Surrogate-model predictions

crystal & symmetry & case & method & remark & result \\
\hline
bixbyite In2O3 & - & Ca_In-N_O pair & ML-estimated HSE06 & shallow levels aren't counted & ε(+1/-1) measured down from the conduction band edge 0.36 eV \\
HfZrO4 & Pc & nearest-neighbour configuration of Sr at a site normally held by Zr and a single Ta atom replacing Hf, an ordered alloy & surrogate HSE06 & shallow levels aren't counted & +2/+1 level below the conduction band minimum 5.07 eV \\
tungstenite (WS2) & P63/mmc & Na at an interstitial site with interstitial Co as its nearest neighbour & ML-estimated HSE06 & shallow levels aren't counted & ε(+1/0) measured down from the conduction band edge 0.07 eV \\
zinc-blende SiC & - & Pd substituting for C with a single Sn atom replacing Si as its nearest neighbour & ML-HSE06 & shallow levels aren't counted & energy of the +3/+2 transition below the conduction band bottom 2.21 eV \\
monoclinic ZrO2 & - & 1NN complex of the Ta_Zr substitutional defect with Ti at a site normally held by Zr & ML-predicted HSE06 & shallow levels aren't counted & E_C − ε(0/-1) 0.46 eV \\
bixbyite Y2O3 & - & K_Y-K_Y pair & ML-estimated HSE06 & shallow levels aren't counted & charge transition level (0/-2) below the conduction band minimum 4.27 eV \\
wurtzite GaN & - & first-neighbour pair formed by S occupying one N site and an extra C atom between lattice sites & ML-estimated HSE06 & shallow levels aren't counted & energy of the +3/+2 transition below the conduction band bottom 2.53 eV \\
α-quartz SiO2 & - & nearest-neighbour pair of Na on the Si sublattice and one Zr atom in place of a host Si atom & surrogate HSE06 & shallow levels aren't counted & transition level below conduction band (-2/-3) 3.53 eV \\
crystalline InGaZnO4, with Ga and Zn ordered in rows & - & Lu on Zn's site next to a vacancy of In & ML-HSE06 & shallow levels aren't counted & transition level below conduction band (-1/-2) 1.74 eV \\
BN & F-43m & copper atom occupying a boron site next to a boron vacancy & ML-HSE06 & shallow levels aren't counted & energy of the -4/-5 transition below the conduction band bottom 1.06 eV \\
β-Ga2O3 & - & nearest-neighbour pair of W substituting for Ga and the Li_i defect & estimated HSE06 & shallow levels aren't counted & ε(+4/+3) measured down from the conduction band edge 2.7 eV \\
diamond cubic Si & - & interstitial Na next to interstitial Na & ML-predicted HSE06 & shallow levels aren't counted & +2/0 level below the conduction band minimum 0.16 eV \\
monoclinic HfO2 & - & Ti_Hf-Cu_i complex & surrogate HSE06 & shallow levels aren't counted & transition level below conduction band (+1/0) 2.35 eV \\
rock-salt MgO & - & Zn on the Mg site next to a Cl_i interstitial & estimated HSE06 & shallow levels aren't counted & transition level below conduction band (+1/0) 3.37 eV \\
zinc-blende GaSb & F-43m & nearest-neighbour pair of Ga at a site normally held by Sb and F occupying one Sb site & ML-HSE06 & shallow levels aren't counted & transition level below conduction band (0/-2) 0.16 eV \\
litharge-type SnO & - & nearest-neighbor pair of interstitial potassium and a chlorine atom at an interstitial site & estimated HSE06 & shallow levels aren't counted & charge transition level (+2/0) below the conduction band minimum 0.41 eV \\
hexagonal La2O3 & - & F at a site normally held by O directly beside Na substituting for La & ML-predicted HSE06 & shallow levels aren't counted & energy of the -1/-3 transition below the conduction band bottom 0.1 eV \\
wurtzite BeO & P63mc & Fe in place of one Be atom next to Ta on the Be site & ML-estimated HSE06 & shallow levels aren't counted & CBM-referenced depth of ε(-1/-2) 1.4 eV \\
rutile SnO2 & - & single C atom replacing O immediately neighbouring the Sb-on-Sn substitution & ML-predicted HSE06 & shallow levels aren't counted & energy of the +7/+5 transition below the conduction band bottom 2.33 eV \\
2H-AlN & - & Cl on N's site next to interstitial N & estimated HSE06 & shallow levels aren't counted & E_C − ε(+1/-1) 1.6 eV \\
2H-MoS2 & P63/mmc & C on S's site next to Zr on Mo's site & surrogate HSE06 & shallow levels aren't counted & 0/-1 thermodynamic level below the CBM 1.28 eV \\
beta-Si3N4 & - & N monovacancy and Hf at a site normally held by Si side by side & ML-HSE06 & shallow levels aren't counted & distance of the -1/-2 level below the conduction band 1.44 eV \\
cuprite (Cu2O) & - & O_i defect next to Sc at a site normally held by Cu & ML-HSE06 & shallow levels aren't counted & transition level below conduction band (+1/0) 1.42 eV \\
zinc-blende InP & - & Cl_P substitution paired with Ga at a P site & ML-HSE06 & shallow levels aren't counted & +2/+1 level below the conduction band minimum 1 eV \\